Learned estimates of DFT results for materials that may not exist:

[an ML model of the study of a defect (r²SCAN+rVV10, against HSE06's band edges)] HfS2 in P-3m1, N on S's site (remark: further charges may be stable): defect formation energy for a midgap Fermi level, minimized over the allowed atomic chemical potentials = 1.0 eV
[an ML model of a dielectric-dependent hybrid with spin–orbit coupling] KxNa1−xNbO3 (x = 0.5)/LaGaxSc1−xO3 (x = 0.5) heterojunction grown on SrSnO3(001) (remark: this method failed a lab check): conduction band offset of LaGa0.5Sc0.5O3 with respect to K0.5Na0.5NbO3 = 3.4 eV
[ML-r2SCAN meta-GGA] LaGaAl2 in Ama2: unscreened plasma frequency = 3.4 eV
[ML-r²SCAN+rVV10] tetragonal GeNbTe in P4/nmm, tetragonal: unscreened plasma frequency = 3.5 eV
[ML-r²SCAN+rVV10] BAlSe3 in Cm: shear modulus G = 23 GPa
[ML-HSEsol] tetragonal Ag2MgSnTe4 in I-42m, tetragonal: static εr = 10
[ML-HSE06 hybrid DFT] rhombohedral LiSbS2 in R-3m, rhombohedral: predicted energy band gap = 1.4 eV
[ML-r²SCAN with hybrid band edges] a-Ti2Ta2O9/GaSb interface (remark: a learned potential made the glass; this method failed a lab check): conduction-edge offset (Ti2Ta2O9 relative to GaSb) = 1.0 eV
[ML-r2SCAN meta-GGA] rhombohedral Cu3PSe3S in R3m, rhombohedral, Cu/P site exchange, charge: 0: energy required to interchange two atoms on nearby lattice sites = 1.9 eV
[ML-r2SCAN meta-GGA] Zr0.74Ta0.1Si0.16 glass (remark: a learned potential made the glass): formation energy per atom (E_form) = -0.2 eV per atom
[ML-HSE06 hybrid DFT] orthorhombic AsVCl4 in Imma, orthorhombic: predicted energy band gap = 2.4 eV
[ML-r²SCAN+rVV10] tetragonal La2Se in I4/mmm, tetragonal, (110) slab: γ_surf = 0.9 J m⁻²
[ML-r2SCAN meta-GGA] LaZn10Ag11Au2 in P-62m: unscreened plasma frequency = 5.0 eV
[ML-r2SCAN meta-GGA] Y2Ga5Ba in Amm2: shear modulus G = 40 GPa
[ML-r²SCAN+rVV10] Al3Te2 in I4mm, (103) surface: electron work function = 4.2 eV
[ML-DFT (PBEsol)] monoclinic LiBiMgO2(SO4) in P2_1/m, monoclinic: predicted energy band gap = 3.7 eV
[ML-HSE06 hybrid DFT] SrTiO3 in P21/m, (001) surface, from the bulk band edges: valence band maximum below the vacuum level = 6.8 eV
[ML-r²SCAN+rVV10] rhombohedral U2GeTe4 in R-3m, rhombohedral: static εr = 31
[ML-HSE06 hybrid DFT] orthorhombic PbTiSe3 in Pnma, orthorhombic: optical permittivity ε_opt = 13
[ML-r²SCAN+rVV10] monoclinic Ge3H10N9NaO5 in Pc, monoclinic: valence-band hole effective mass = 8 m_e
[ML-HSE06 with spin–orbit coupling] In0.625Al0.375As0.875P0.125/InAs1−xPx (x = 0.625) heterojunction grown on InP(001) (remark: this method failed a lab check): valence band offset of In0.625Al0.375As0.875P0.125 with respect to InAs0.375P0.625 = 0.0 eV
[ML-r2SCAN meta-GGA] monoclinic ZnP4 (zinc tetraphosphide) in P2_1/c, monoclinic (remark: without LO-TO splitting): highest optical phonon frequency at Γ = 482 cm^-1
[ML-r2SCAN meta-GGA] tetragonal DyAu2Ge2 in I4/mmm, tetragonal, (103) slab: γ_surf = 0.6 J m⁻²
[ML-DFT (PBEsol)] monoclinic Mn3Be6ZnCu2 in Pm, monoclinic: bulk modulus B0 = 161 GPa
[ML-DD-RSH-CAM with spin-orbit coupling] orthorhombic MgGa3GeN5 in Cmc2_1, orthorhombic: predicted energy band gap = 3.8 eV
[ML-r2SCAN meta-GGA] FrMnH3 in R-3m, (10-11) surface: γ_surf = 0.2 J m⁻²
[ML-r²SCAN+rVV10] Ti0.57Ba0.43O1.57 glass (remark: a learned potential made the glass): Young's modulus = 64 GPa
[ML-HSE06 hybrid DFT] tetragonal NaAuSe2 in I-42d, tetragonal: predicted energy band gap = 1.4 eV
[ML-r2SCAN meta-GGA] tetragonal PdPtGe4 in P4/mmm, tetragonal, (100) slab: electron work function = 4.7 eV
[an ML model of a learned potential] Y0.58Si0.3Mg0.12O1.59 glass: mass density ρm = 4.3 g/cc
[ML-r2SCAN meta-GGA] tetragonal Ba2RuO4 in I4/mmm, tetragonal, neutral V(Ba) defect, at the Ba-rich extreme: formation enthalpy = 5.6 eV
[ML-r2SCAN meta-GGA] Ta3Re on amorphous ZrO2 with 2 O/nm² between them (remark: a learned potential made the glass; this method failed a lab check): WF_eff = 3.9 eV